Estimated by a model fitted to DFT

## Ta2B(101) (I4/mcm) deposited on LuPd(110) (Pm-3m)
surrogate r2SCAN+rVV10 results
work of separation: 3.27 J m-2

## Pnma Sb2Se3(101) on Pnma CaSnO3(001)
surrogate r2SCAN+rVV10 results
work of separation: 0.57 J m-2

## P42/nmc Nb4O5(201) on P63/mmc C(0001)
surrogate r2SCAN+rVV10 results
work of separation: 0.34 J m-2

## NbC(100) (Fm-3m) deposited on Sb2Te(0001) (P-3m1)
surrogate r2SCAN+rVV10 results
work of separation: 0.68 J m-2

## Mo3B2(100) (P4/mbm) deposited on MgCl2(0001) (P-3m1)
surrogate r2SCAN+rVV10 results
remark: this method failed a lab check: work of separation
work of separation: 0.51 J m-2

## As2Te3(100) (C2/m) deposited on AlF3(0001) (R-3c)
surrogate r2SCAN+rVV10 results
work of separation: 0.22 J m-2

## Pd2B(010) (Pnnm) deposited on V2B3(111) (Cmcm)
surrogate r2SCAN+rVV10 results
work of separation: 3.2 J m-2

## FeNi(100) (P4/mmm) deposited on CuAl(001) (C2/m)
surrogate r2SCAN+rVV10 results
work of separation: 3.76 J m-2

## LiTl(110) (Pm-3m) deposited on GaAs(100) (F-43m)
surrogate r2SCAN+rVV10 results
remark: this method failed a lab check: work of separation
work of separation: 1.04 J m-2

## BaB2Se6(001) (Cmce) deposited on CuInS2(110) (I-42d)
surrogate r2SCAN+rVV10 results
work of separation: 0.33 J m-2

## TiSi2(001) (Fddd) deposited on PdTe(0001) (P63/mmc)
surrogate r2SCAN+rVV10 results
work of separation: 2.96 J m-2

## Co2MnSi(110) (Fm-3m) deposited on ZrGe2(010) (Cmcm)
surrogate r2SCAN+rVV10 results
work of separation: 3.26 J m-2

## P63/mcm Y5Ge3(0001) on P63mc CdS(0001)A
surrogate r2SCAN+rVV10 results
remark: this method failed a lab check: work of separation
work of separation: 2.29 J m-2

## ZrTe3(10-1) (P21/m) deposited on ScPd3(110) (Pm-3m)
surrogate r2SCAN+rVV10 results
work of separation: 2.14 J m-2

## Ru(0001) (P63/mmc) deposited on CaSb2O6(10-11) (P-31m)
surrogate r2SCAN+rVV10 results
remark: this method failed a lab check: work of separation
work of separation: 1.74 J m-2

## Nb2GaC(0001) (P63/mmc) deposited on MoGe2(001) (Pnma)
surrogate r2SCAN+rVV10 results
work of separation: 4.24 J m-2

## Fd-3m Ge(110) on Pnma GdScO3(001)
surrogate r2SCAN+rVV10 results
work of separation: 1.5 J m-2

## Ti3Se4(10-10) (P63/m) deposited on MgCu2(110) (Fd-3m)
surrogate r2SCAN+rVV10 results
work of separation: 1.65 J m-2

## I-4 Ni3P(110) on Pm-3m HfIr3(100)
surrogate r2SCAN+rVV10 results
work of separation: 4.16 J m-2

## W(100) (Pm-3n) deposited on NiSi3P4(102) (I-42m)
surrogate r2SCAN+rVV10 results
remark: this method failed a lab check: work of separation
work of separation: 3.78 J m-2

## 4H SiC(0001)B on P63/mmc LiO(0001)
surrogate r2SCAN+rVV10 results
work of separation: 4.03 J m-2

## SrPd5(0001) (P6/mmm) deposited on Mo2C(010) (Pbcn)
surrogate r2SCAN+rVV10 results
work of separation: 4.1 J m-2

## Ta5N6(0001) (P63/mcm) deposited on Ti6Ge5(110) (Ibam)
surrogate r2SCAN+rVV10 results
work of separation: 2.66 J m-2

## VB2(10-11) (P6/mmm) deposited on MoB2(10-14) (R-3m)
surrogate r2SCAN+rVV10 results
work of separation: 3.6 J m-2

## Hf3AlN(010) (Cmcm) deposited on PtSn2(110) (Fm-3m)
surrogate r2SCAN+rVV10 results
work of separation: 3.5 J m-2

## HoS(100) (Fm-3m) deposited on BiInO3(100) (Pna21)
surrogate r2SCAN+rVV10 results
remark: this method failed a lab check: work of separation
work of separation: 2.02 J m-2

## MnPt(001) (P4/mmm) deposited on RbErS2(0001) (R-3m)
surrogate r2SCAN+rVV10 results
remark: this method failed a lab check: work of separation
work of separation: 0.37 J m-2

## BaSnO3(110) (Pm-3m) deposited on ZnAl2O4(110) (Fd-3m)
surrogate r2SCAN+rVV10 results
work of separation: 3.07 J m-2

## YPd3(110) (Pm-3m) deposited on Ir(100) (Fm-3m)
surrogate r2SCAN+rVV10 results
work of separation: 4.2 J m-2

## InSe(0001) (P63/mmc) deposited on Ag2BaSnS4(100) (I222)
surrogate r2SCAN+rVV10 results
work of separation: 0.25 J m-2

## RhSi(111) (P213) deposited on Li2O(111) (Fm-3m)
surrogate r2SCAN+rVV10 results
remark: this method failed a lab check: work of separation
work of separation: 1.29 J m-2

## Co(0001) coating on B-ended aluminium diboride-type HfB2(0001)
surrogate r2SCAN+rVV10 results
remark: this method has passed no lab check, and failed one on pairs that react
work of separation: 5.09 J m-2